Machine-learning estimates, not calculations

Formula, Symmetry, Case, Functional, Migration barrier [eV]
SnO, P4/nmm, "Fe migration by the interstitial mechanism, tetragonal, charge 0", ML-estimated HSE06 hybrid DFT, 0.68
4H-SiC, -, "migration of the N interstitial, q = +1", surrogate r2SCAN meta-GGA, 2.1
Si, Fd-3m, "Cr migration by the interstitial mechanism, diamond-cubic, charge 0", ML-r2SCAN meta-GGA, 1.01
diamond-cubic C, -, "Va_C-mediated Cr_C diffusion, q = -2", ML-estimated HSE06 hybrid DFT, 7.46
orthorhombic YF3, -, "migration of the Cu interstitial, q = +1", ML-estimated HSE06 hybrid DFT, 1.06
GaP, F-43m, "Ta migration by the interstitial mechanism, zinc-blende, charge +2", estimated r2SCAN meta-GGA, 1.83
HfO2, P21/c, "N migration by the vacancy mechanism, monoclinic, on O's site, paired with a vacancy of O, charge +1", ML-predicted r2SCAN meta-GGA, 2.27
AlAs, -, "Va_As-mediated P_As diffusion, q = -1", ML-r2SCAN meta-GGA, 2.5
GaAs, -, "Va_Ga-mediated Ba_Ga diffusion, q = -4", ML-predicted r2SCAN meta-GGA, 2.48
anatase TiO2, -, "migration of the F interstitial, q = -1", ML-estimated r2SCAN meta-GGA, 0.49